formula & space group & case & method & remark & result \\
\hline
largely disordered RhTi on amorphous SiO2 & - & - & ML-r2SCAN & a learned potential made the glass; this method failed a lab check & effective metal work function 3.89 eV \\
Si12H10Cl2HgN2O4 & P-1 & - & ML-r2SCAN+rVV10 & - & estimated bandgap energy 2.42 eV \\
MoPt2Zn & P4/mmm & - & ML-r2SCAN & - & bulk modulus B 236 GPa \\
Al$_{2}$Ge$_{2}$O$_{7}$ & C2/c & Sb at the Ge position (Sb$_\text{Ge}$) & ML-r2SCAN with HSE06 band edges & further charges may be stable & (0/1-) charge transition level above the VBM 3.88 eV \\
Y3Zr on amorphous HfO2 & - & - & ML-r2SCAN & a learned potential made the glass; this method failed a lab check & effective metal work function 3.31 eV \\
LuV$_{3}$ in bilayer form & - & - & ML-r2SCAN+rVV10 & this method failed a lab check & interfacial work of separation 0.395 J/m2 \\
MnFe3Ru4 & Pmc21 & (010) surface & ML-r2SCAN & - & surface energy per unit area 2.50 J/m2 \\
ML antimonene contacted by Ag(111) & - & - & ML-r2SCAN+rVV10 with HSE06 band edges & this method failed a lab check & n-type barrier height 0.59 eV \\
a-Y$_{0.8}$Ti$_{0.2}$O$_{1.6}$ on a Ge substrate & - & - & ML-r2SCAN with hybrid band edges & a learned potential made the glass; this method failed a lab check & CBO (Y$_{0.8}$Ti$_{0.2}$O$_{1.6}$ relative to Ge) 2.38 eV \\
Tl$_{2}$V$_{2}$O$_{7}$ & P2$_{1}$/c & - & ML-r2SCAN+U & - & m$_{h}$ 4.2 m_e \\
Cs$_{2}$Tl$_{3}$Ag$_{3}$Br$_{8}$ & R3 & - & ML-HSE06 & - & estimated bandgap energy 3.27 eV \\
La$_{3}$AsO$_{7}$(001) surface & Cmcm & from the bulk band edges & ML-r2SCAN & - & E$_{vac}$ − E$_{VBM}$ 5.21 eV \\